Crystal & Symmetry & System & Functional & Remark & Result \\
\hline
C2/c ZnSiO3(110)/Pm-3m BaSnO3(110) interface & - & - & ML-r2SCAN+rVV10 with HSE06 band edges & - & Ev(ZnSiO3) - Ev(BaSnO3) -0.34 eV \\
Fm-3m YH2(111)/Pnma SrZnO2(001) Schottky contact & - & - & ML-r2SCAN+rVV10 with HSE06 band edges & this method failed a lab check & n-type barrier height 0.21 eV \\
InAuO2 & P21/m & - & ML-r2SCAN+rVV10 & without LO-TO splitting & highest optical phonon frequency at Γ 654 cm^-1 \\
CdHfNbO6 & P21/m & - & ML-r2SCAN+U & - & bulk modulus B 142 GPa \\
As2O5 & C2/c & neutral O vacancy, O-rich & ML-r2SCAN meta-GGA & - & E_form 2.32 eV \\
TaPd3Te & Amm2 & - & ML-r2SCAN meta-GGA & - & shear modulus μ 26.4 GPa \\
BL ZnSb2Te4 & - & - & ML-r2SCAN+rVV10 & this method failed a lab check & separation work 0.319 J/m² \\
Ag2VO2(AsO4) & P-1 & Si on As's site & ML-HSE06 hybrid DFT & further charges may be stable & trap level Et − Ev (0/−) 0.52 eV \\
CrFe6Ge & P4/mmm & (110) surface & ML-r2SCAN meta-GGA & - & surface energy 2.17 J/m² \\
K2HI2O6F & P312 & - & ML-HSE06 hybrid DFT & - & estimated energy band gap 4.86 eV \\
Cs2LaIn8GaBi3 & Cmmm & - & ML-r2SCAN+rVV10 & - & formation energy -0.31 eV per atom \\
Sr2FeAl & Cm & - & ML-r2SCAN meta-GGA & - & plasma energy 2.19 eV \\
ordered Cr2Sn0.5Ge0.5F & P-6m2 & - & ML-r2SCAN meta-GGA & - & formation energy -0.78 eV per atom \\
AgZn on Si(111), with segregated H & - & - & ML-r2SCAN meta-GGA & - & γ_int 0.76 J/m² \\
RhPtSb2 & Pmma & neutral V_Rh defect, rhodium-rich environment & ML-r2SCAN meta-GGA & - & E_form 0.98 eV \\
amorphous Nb38Zr32Si30 oxide & - & - & ML-r2SCAN meta-GGA & a learned potential made the glass & static relative permittivity 14.2 \\